Estimates, from a fitted model

Table. ML-estimated bandgap [electron volts].
Ca9 Li2 O40 P12 = 7.86
Cs3Bi1.1Sb0.9Br9 = 2.39
Cd1 Cs1 Sb1 Se3 = 1.84
KAgCl2 (potassium dichloroargentate) = 4.27
K1.96Cu0.04Se = 1.92
P2PbSe6 = 1.82
Co1 Cs2 Te2 = 1.92
Cs3La0.95Mn0.05Cl6 = 4.58
Cl1 H6 Li1 O5 = 6.57
Be2 Ni1 O2 S2 Sr2 = 2.07
Al1 Au1 O2 = 2.36
Ba1 Na2 O12 V4 = 2.75
Nd0.4Gd3.6TiSe4O4 = 0.41
Rb1 S4 Si1 Y1 = 3.65
Sr2Mg0.94Zn0.06MoO6 = 2.68
Bi2 Se4 Zn1 = 0.79
Sr1.5Ba0.5Mg2Ga12O22 = 4.80
Na0.09K0.91AsSe2 = 1.89
Be0.8Mg0.2SiAs2 = 1.77
SnZn10P8 = 1.18
Ag2.2125Cu0.7375SbSe4 = 0.52
Ca3 O11 Ta2 W1 = 3.80
Mn2Zn4Ga2Se9 = 2.54
CdTe0.5S0.5 = 1.66
Rh2 Se3 = 0.53
Cd3 Cs2 O28 Sm16 = 4.35
Al0.76B0.24N = 5.97
Ag2 Bi1 K1 Se3 = 1.02
rhombohedral NaZr1.3Ti0.7As3O12 (#167) = 3.57
Ga0.09In1.91Se3 = 1.80
Ba2 Ge1 S2 Te2 = 1.71
Be2 Ge1 La4 O10 = 5.30